crystal, space group, case, functional, result
CaLi₈O₆, "P6₃cm, #185", at 300 kelvin, ML-r2SCAN+U, κ_L (isotopically pure) 4.9 W/mK
Mg₇SnB₆O₁₈, "R3̄, #148", at 300 kelvin, ML-DFT-r2SCAN, κ_L (isotopically pure) 9.2 W/mK
WSrON₂, "Pca2₁, #29", at 300 kelvin, ML-DFT-r2SCAN, κ_L (isotopically pure) 5.2 W/mK
SnCs₂S₃, "C2/m, #12", -, ML-r2SCAN+rVV10, "isotopically pure average lattice thermal conductivity at room temperature (r2SCAN, BTE) 0.45 W/mK"
Al₃In₃SiS₈, "P4₂22, #93", -, ML-DFT-r2SCAN, "isotopically pure average lattice thermal conductivity at room temperature (r2SCAN, BTE) 0.80 W/mK"
defect chalcopyrite In₂ZnSe₄, -, at 300 kelvin, ML-r2SCAN+rVV10, κ_L (isotopically pure) 5.3 W/mK
Zn₂CaSe₃, "Cmc2₁, #36", temperature: 300, ML-DFT-r2SCAN, "isotopically pure average lattice thermal conductivity at room temperature (r2SCAN, BTE) 2.49 W/mK"
Li2CdSiTe3S, P1, temperature: 300, ML-r2SCAN+rVV10, "isotopically pure average lattice thermal conductivity at room temperature (r2SCAN, BTE) 2.80 W/mK"
SrBa₄As₄, "Cmce, #64", at 300 kelvin, ML-DFT-r2SCAN, κ_L (isotopically pure) 0.95 W/mK
BeHg₃S₄, "P4̄3m, #215", temperature: 300, ML-r2SCAN+rVV10, "isotopically pure average lattice thermal conductivity at room temperature (r2SCAN, BTE) 0.65 W/mK"
BiAg₂Cs₄Sb, "Amm2, #38", at 300 kelvin, ML-r2SCAN+rVV10, κ_L (isotopically pure) 0.45 W/mK
Zr₂MgO₅, "Cc, #9", temperature: 300, ML-DFT-r2SCAN, "isotopically pure average lattice thermal conductivity at room temperature (r2SCAN, BTE) 6.3 W/mK"
Pr₂SiO₅, "I4₁/amd, #141", -, ML-DFT-r2SCAN, "isotopically pure average lattice thermal conductivity at room temperature (r2SCAN, BTE) 4.3 W/mK"
Sc₂Ag₃YS₆, "C2/m, #12", -, ML-r2SCAN+rVV10, "isotopically pure average lattice thermal conductivity at room temperature (r2SCAN, BTE) 0.96 W/mK"
Ga₂ZnSe₄, "I4̄2m, #121", at 300 kelvin, ML-DFT-r2SCAN, κ_L (isotopically pure) 10.5 W/mK
SnMgCs₂Se₄, "C2/c, #15", temperature: 300, ML-r2SCAN+rVV10, "isotopically pure average lattice thermal conductivity at room temperature (r2SCAN, BTE) 0.33 W/mK"
Ba2SeCl2, P-3m1, -, ML-r2SCAN+rVV10, "isotopically pure average lattice thermal conductivity at room temperature (r2SCAN, BTE) 2.62 W/mK"
AlMnYO₅, "Cm, #8", at 300 kelvin, ML-r2SCAN+U, κ_L (isotopically pure) 12.5 W/mK
Cd₄TeSe₃, "I4̄2m, #121", temperature: 300, ML-DFT-r2SCAN, "isotopically pure average lattice thermal conductivity at room temperature (r2SCAN, BTE) 4.3 W/mK"
WBaO₄, "I4mm, #107", -, ML-DFT-r2SCAN, "isotopically pure average lattice thermal conductivity at room temperature (r2SCAN, BTE) 2.76 W/mK"
In₂Al₃Ca₂₀Li₅As₂₀, "P2₁, #4", temperature: 300, ML-DFT-r2SCAN, "isotopically pure average lattice thermal conductivity at room temperature (r2SCAN, BTE) 1.37 W/mK"
TaON, "C2/m, #12", -, ML-DFT-r2SCAN, "isotopically pure average lattice thermal conductivity at room temperature (r2SCAN, BTE) 9.3 W/mK"
CaGaTaO5, Fmm2, at 300 K, ML-DFT-r2SCAN, κ_L (isotopically pure) 2.85 W/mK
Sr₂Nd₂SiO₇, "P4̄2₁m, #113", at 300 kelvin, ML-DFT-r2SCAN, κ_L (isotopically pure) 2.36 W/mK
TbFrSiS₄, "P2₁2₁2₁, #19", at 300 kelvin, ML-r2SCAN+rVV10, κ_L (isotopically pure) 0.97 W/mK
Ba₃SbS₅, "Pnma, #62", at 300 kelvin, ML-r2SCAN+rVV10, κ_L (isotopically pure) 0.75 W/mK
TiGe3O8, Cmmm, temperature: 300, ML-DFT-r2SCAN, "isotopically pure average lattice thermal conductivity at room temperature (r2SCAN, BTE) 26.2 W/mK"
Ba₂Cs₂SbP, "Cmm2, #35", -, ML-r2SCAN+rVV10, "isotopically pure average lattice thermal conductivity at room temperature (r2SCAN, BTE) 0.56 W/mK"
TiHfO₄, "P2/c, #13", temperature: 300, ML-DFT-r2SCAN, "isotopically pure average lattice thermal conductivity at room temperature (r2SCAN, BTE) 5.4 W/mK"
Fe₂Si₂O₇, "C2/m, #12", -, ML-DFT-r2SCAN, "isotopically pure average lattice thermal conductivity at room temperature (r2SCAN, BTE) 7.1 W/mK"
Y2MgSc2CdS8, Imma, at 300 K, ML-r2SCAN+rVV10, κ_L (isotopically pure) 5.3 W/mK
SrZrSe3, Pnma, -, ML-DFT-r2SCAN, "isotopically pure average lattice thermal conductivity at room temperature (r2SCAN, BTE) 1.61 W/mK"